Surrogate-model predictions

When P6/mmm LaZn5(11-21) on F-43m BAs(100) is calculated with surrogate r²SCAN+rVV10 (remark: this method failed a lab check: work of separation), the work of separation is 2.19 J/m².
We ran surrogate r²SCAN+rVV10 on hexagonal YCu5(10-10) with a cubic LaPd3(111) overlayer and found that its work of separation is 2.61 J/m².
When La(111) on ZnGa2O4(001) (spinel structure) is calculated with surrogate r²SCAN+rVV10 (remark: this method failed a lab check: a work of adhesion's change between two substrates), the work of separation is 2.02 J/m².
When CsCl-type TlCl(110) with a cubic Cu3Au(111) overlayer is calculated with surrogate r²SCAN+rVV10 (remark: this method failed a lab check: work of separation), the work of separation is 0.8 J/m².
We ran surrogate r²SCAN+rVV10 on P63/mmc V2AlC(0001) on I41/amd YPO4(110) (remark: this method failed a lab check: work of separation) and found that its work of separation is 1.7 J/m².
When P21/m TaSe3(001) on Fm-3m KBr(100) is calculated with surrogate r²SCAN+rVV10 (remark: this method failed a lab check: work of separation), the work of separation is 0.24 J/m².
We ran surrogate r²SCAN+rVV10 on Ta(110) on WC-ended W2C(110) (ζ-Fe2N structure) (remark: this method has passed no lab check, and failed one on pairs that react) and found that its work of separation is 5.16 J/m².
We ran surrogate r²SCAN+rVV10 on Ca(001) on PbWO4(101) (scheelite structure) (remark: this method failed a lab check: a work of adhesion's change between two substrates) and found that its work of separation is 1.19 J/m².
We ran surrogate r²SCAN+rVV10 on trigonal Hf2N2S(01-11) with a hexagonal Tm(0001) overlayer (remark: this method failed a lab check: work of separation) and found that its work of separation is 2.6 J/m².
We ran surrogate r²SCAN+rVV10 on the Na(110)/TiSi(110) (FeB structure) interface (remark: this method has passed no lab check, and failed one on pairs that react) and found that its work of separation is 1.04 J/m².
When P-3m1 Ag2F(10-10) on P-421c Pd4S(110) is calculated with surrogate r²SCAN+rVV10, the work of separation is 2.01 J/m².
We ran surrogate r²SCAN+rVV10 on hexagonal LaBr3(10-10) with a fcc Rh(111) overlayer (remark: this method failed a lab check: work of separation) and found that its work of separation is 0.54 J/m².
We ran surrogate r²SCAN+rVV10 on P63/mmc Mo2GaC(0001) on Cmcm Pd3S(111) and found that its work of separation is 4.11 J/m².
We ran surrogate r²SCAN+rVV10 on P-62m Pd2Si(10-10) on Fm-3m Al(100) and found that its work of separation is 2.91 J/m².
When hexagonal MoS2(0001) with a rhombohedral RbSmSe2(0001) overlayer is calculated with surrogate r²SCAN+rVV10, the work of separation is 0.31 J/m².
We ran surrogate r²SCAN+rVV10 on Pm-3m TbZn(110) on Fm-3m CoO(100) (remark: this method failed a lab check: work of separation) and found that its work of separation is 1.91 J/m².